Estimates from a network trained on simulations

With ML-r²SCAN, we obtain for Ti5VPt2 (P-1) an ωp of 2.24 eV.